According to ML-r2SCAN with HSE06 band edges, a missing Dy atom (v_{Dy}) in La6Dy3ScO16 (P-1) (remark: further charges may be stable; 4f levels left out) has a transition level above valence band (+1/0) of 1.02 eV. According to ML-r2SCAN, from the Fermi surface, Hf3Mo2Pd (Cmmm) has a mean plasma frequency of 4.63 eV.